Calculated results with some random noise added

compound & space group & system & functional & remark & result \\
\hline
rock-salt magnesium oxide & - & $\mathrm{Ga_{Mg}}$–$\mathrm{V_{O}}$ center & approximate HSE06 hybrid DFT & - & transition level above valence band (+3/+2) 1.72 eV \\
rhombohedral lanthanum aluminate & - & $\mathrm{F_{O}}$–$\mathrm{V_{La}}$ center & approximate HSE06 hybrid DFT & - & transition level above valence band (-1/-2) 0.66 eV \\
β-silicon nitride & - & $\mathrm{O_{N}}$–$\mathrm{O_{N}}$ center & approximate HSE06 hybrid DFT & - & transition level above valence band (+2/0) 3.03 eV \\
monoclinic zirconia & - & $\mathrm{La_{Zr}}$–$\mathrm{Sr_{Zr}}$ center & approximate HSE06 hybrid DFT & the host may rearrange around La_Zr–Sr_Zr(0); the host may rearrange around Sr_Zr(0) & binding energy (positive if they attract) (La_Zr(0) + Sr_Zr(0) → La_Zr–Sr_Zr(0)) 0.69 eV \\
tetragonal SrTiO3 & I4/mcm & Mg on Ti's site next to a vacancy of Sr & approximate HSE06 hybrid DFT & sensitive to the host's soft mode; the perfect host can distort, which the reference lacks; the host may rearrange around Mg_Ti–v_Sr(0); the host may rearrange around Mg_Ti(0); the host may rearrange around v_Sr(0) & binding energy (positive if they attract) (Fermi level at the host's own trapped hole's level) 0.73 eV \\
wurtzite gallium nitride & - & $\mathrm{Al_{Ga}}$–$\mathrm{Li_{Ga}}$ center & approximate HSE06 hybrid DFT & - & binding energy (positive if they attract) (Al_Ga(0) + Li_Ga(+1) → Al_Ga–Li_Ga(+1)) 0.09 eV \\
bixbyite yttrium oxide & - & $\mathrm{Zr_{Y}}$–$\mathrm{V_{O}}$ center & approximate HSE06 hybrid DFT & - & binding energy (positive if they attract) (Zr_Y(+1) + v_O(0) → Zr_Y–v_O(+1)) 0.13 eV \\
cubic scandium oxide & Ia-3, #206 & $\mathrm{Co_{i}}$ migration, bixbyite, +3 charge state & approximate r2SCAN meta-GGA & r2SCAN's barrier changed by -0.30 eV from the smaller supercell to the larger, so it may not be converged in the cell's size; At the highest saddle the closed shell isn't the lowest electronic state; If the spin changes on the way, to 2 unpaired electrons, the barrier in r2SCAN in the smaller cell could be as low as 2.16 eV; If the spin changes on the way, to 4 unpaired electrons, the barrier in r2SCAN could be as low as 2.07 eV; If the spin changes on the way, to 4 unpaired electrons, the barrier in HSE06 could be as low as 1.94 eV & migration barrier (in all three dimensions) 3.42 eV \\
hexagonal lanthanum oxide & - & $\mathrm{V_{O}}$–$\mathrm{H_{i}}$ center & approximate HSE06 hybrid DFT & the atom fills the vacancy & transition level above valence band (+1/-2) 5.16 eV \\
zinc-blende ZnSe & F-43m, #216 & $\mathrm{In_{Zn}}$–$\mathrm{H_{i}}$ center & approximate HSE06 hybrid DFT & - & transition level above valence band (+2/0) 0.94 eV \\
hexagonal silicon carbide & P6$_{3}$mc, #186 & $\mathrm{B_{i}}$ migration, 4H, +3 charge state & approximate r2SCAN meta-GGA & - & migration barrier (within the (0 0 1) plane) 1.44 eV \\
ZB gallium arsenide & - & $\mathrm{Mg_{Ga}}$–$\mathrm{Zn_{Ga}}$ center & approximate HSE06 hybrid DFT & Mg_Ga–Zn_Ga(-1) may not be converged & binding energy (positive if they attract) (Mg_Ga(-1) + Zn_Ga(-1) + h⁺ → Mg_Ga–Zn_Ga(-1)) 0.16 eV \\
2H-tungsten diselenide & - & $\mathrm{Cl_{Se}}$–$\mathrm{H_{i}}$ center & approximate HSE06 hybrid DFT & - & binding energy (positive if they attract) (between neutral defects) 0.02 eV \\
diamond cubic silicon & - & $\mathrm{Ga_{Si}}$–$\mathrm{Fe_{i}}$ center & approximate HSE06 hybrid DFT & - & binding energy (positive if they attract) (Ga_Si(-1) + Fe_i(+1) + h⁺ → Ga_Si–Fe_i(+1)) 0.37 eV \\
orthorhombic hafnium oxide & Pca2$_{1}$, #29 & $\mathrm{Au_{i}}$ migration, polar orthorhombic, -1 charge state & approximate r2SCAN meta-GGA & In r2SCAN a form with the displaced host atom further from the guest, or the host further rearranged, lies up to 0.1 eV below the lowest compact form & migration barrier (along [0 0 1]) 1.31 eV \\
wurtzite aluminum nitride & - & $\mathrm{B_{Al}}$–$\mathrm{C_{N}}$ center & approximate HSE06 hybrid DFT & - & binding energy (positive if they attract) (B_Al(+1) + C_N(+1) → B_Al–C_N(+2)) 1.52 eV \\
diamond-cubic Ge & Fd-3m & Bi on Ge's site next to interstitial F & approximate HSE06 hybrid DFT & - & binding energy (positive if they attract) (Bi_Ge(+1) + F_i(-1) → Bi_Ge–F_i(0)) 0.41 eV \\
anatase (titanium dioxide) & - & $\mathrm{V_{O}}$–$\mathrm{V_{Ti}}$ center & approximate HSE06 hybrid DFT & the host may rearrange around v_Ti(0) & binding energy (positive if they attract) (Fermi level at mid-gap) 0.99 eV \\
cubic BAs & F-43m & interstitial H next to interstitial H & approximate HSE06 hybrid DFT & - & binding energy (positive if they attract) (Fermi level at the conduction band's bottom) 0.99 eV \\
monoclinic ordered Hf$_{0.5}$Zr$_{0.5}$O$_{2}$ & Pc, #7 & $\mathrm{W_{Hf}}$–$\mathrm{O_{i}}$ center, an ordered alloy & approximate HSE06 hybrid DFT & - & transition level below conduction band (+2/0) 3.53 eV \\
monoclinic alumina & C2/m, #12 & $\mathrm{Sn_{i}}$ migration, θ-phase, +4 charge state & approximate r2SCAN meta-GGA & r2SCAN's barrier changed by +0.51 eV from the smaller supercell to the larger, so it may not be converged in the cell's size; In r2SCAN a form with the displaced host atom further from the guest, or the host further rearranged, lies up to 0.4 eV below the lowest compact form; The r2SCAN search in 100 sites also met a path whose top is at only about 1.6 eV & migration barrier (along [0 0 1]) 2.46 eV \\
2H-molybdenum disulfide & P6$_{3}$/mmc, #194 & $\mathrm{Cl_{S}}$–$\mathrm{V_{Mo}}$ center & approximate HSE06 hybrid DFT & - & transition level above valence band (-1/-2) 0.83 eV \\
monoclinic IGZO & P2/m, #10 & $\mathrm{Zn_{Ga}}$–$\mathrm{V_{In}}$ center, an ordered alloy & approximate HSE06 hybrid DFT & Zn_Ga–v_In(0) can rearrange into a lower defect; the host may rearrange around Zn_Ga–v_In(0); the host may rearrange around Zn_Ga–v_In(-1); Zn_Ga–v_In can rearrange into a lower defect & transition level above valence band (0/-1) 0.84 eV \\
wurtzite ZnO & P63mc & Na on Zn's site next to a vacancy of Zn & approximate HSE06 hybrid DFT & - & transition level above valence band (-2/-3) 1.54 eV \\
h-boron nitride & P6$_{3}$/mmc, #194 & $\mathrm{C_{N}}$–$\mathrm{Si_{B}}$ center & approximate HSE06 hybrid DFT & - & binding energy (positive if they attract) (between neutral defects) 2.37 eV \\
zinc-blende gallium phosphide & F-43m, #216 & $\mathrm{N_{P}}$–$\mathrm{Te_{P}}$ center & approximate HSE06 hybrid DFT & the host may rearrange around N_P–Te_P(-1) & binding energy (positive if they attract) (N_P(0) + Te_P(+1) + 2 e⁻ → N_P–Te_P(-1)) 0.85 eV \\
quartz-type germanium dioxide & - & $\mathrm{Si_{Ge}}$–$\mathrm{V_{O}}$ center & approximate HSE06 hybrid DFT & Si_Ge–v_O(+2) may not be converged & binding energy (positive if they attract) (Fermi level at the host's own trapped hole's level) -0.31 eV \\
alpha-quartz silica & P3$_{2}$21, #154 & $\mathrm{As_{Si}}$–$\mathrm{P_{Si}}$ center & approximate HSE06 hybrid DFT & - & binding energy (positive if they attract) (Fermi level at the valence band's top) -0.89 eV \\
bixbyite indium oxide & - & $\mathrm{Hf_{In}}$–$\mathrm{F_{i}}$ center & approximate HSE06 hybrid DFT & Hf_In–F_i can rearrange into a lower defect & transition level above valence band (+1/0) 0.14 eV \\
cubic cobalt disilicide & Fm-3m, #225 & migration of the $\mathrm{W_{Co}}$–$\mathrm{V_{Co}}$ pair, fluorite-type & approximate r2SCAN meta-GGA & - & migration barrier (in all three dimensions) 2.44 eV \\
rutile tin dioxide & - & $\mathrm{V_{O}}$–$\mathrm{V_{Sn}}$ center & approximate HSE06 hybrid DFT & v_O–v_Sn(+2) can rearrange into a lower defect; the host may rearrange around v_O–v_Sn(+2); a lower state of v_O–v_Sn(+2) may be missing; the host may rearrange around v_O–v_Sn(+1); v_O–v_Sn can rearrange into a lower defect & transition level below conduction band (+2/+1) 1.07 eV \\
cubic diamond (carbon) & - & $\mathrm{Al_{C}}$–$\mathrm{B_{C}}$ center & approximate HSE06 hybrid DFT & - & binding energy (positive if they attract) (Fermi level at the valence band's top) 1.94 eV \\